Surrogate-model predictions for known or invented materials (not simulated directly):

When TiBe2F8 (C2/m) is calculated with ML-r2SCAN+rVV10, the hole mass is 10 m_e.

We ran ML-r2SCAN meta-GGA on SrScAu₂(110) (Fm3̄m, cubic) and found that its work function is 2.7 eV.

When Pd(001) on paratellurite-structured TeO₂(101) is calculated with ML-r2SCAN+rVV10 with HSE06 band edges, the electron barrier is 1.9 eV.

We ran ML-r2SCAN meta-GGA on NdRh₃Sb₂ (C2/m, monoclinic) (remark: 4f levels left out) and found that its estimated band gap is 0.0 eV.

When amorphous (Ti₀.₄₅Zr₀.₃₄Si₀.₂₁)O₂ is calculated with ML-r2SCAN with HSE06's shift (remark: a learned potential made the glass; this method failed a lab check), the estimated Tauc gap is 4.3 eV.

When Zr₂Ge₃(100) (I4̄m2, tetragonal) is calculated with ML-r2SCAN meta-GGA, the work function is 4.1 eV.

When the β-Ga₁.₅Al₀.₅O₃–β-Al₀.₅In₀.₂₅Ga₁.₂₅O₃ heterointerface on a (2̄01) β-Al₀.₇₅Ga₁.₂₅O₃ substrate is calculated with an ML model of a dielectric-dependent hybrid+SOC (remark: this method failed a lab check), the electron barrier from the first layer into the second is -0.1 eV.

When a Se_S center in BaRh₂Ge₄S₆ (Pbca, orthorhombic) (in the growth regime where the defect forms most readily) is calculated with ML-r2SCAN with HSE06 band edges (remark: further charges may be stable), the formation energy with Fermi level in mid gap is 0.1 eV.